A fitted model's guesses for possibly hypothetical materials

[ML-r2SCAN+rVV10] a-Hf–Si–Sb–Te (7 at.% Hf, 8 at.% Si, 21 at.% Sb and 64 at.% Te) (remark: a learned potential made the glass): formation energy = -0.09 eV/atom
[ML-HSE06 with spin–orbit coupling] Hg0.125Cd0.875S/GaAs0.8125P0.1875 on GaAs0.9375Sb0.0625(001) (remark: this method failed a lab check): hole barrier from the first layer into the second = -1.17 eV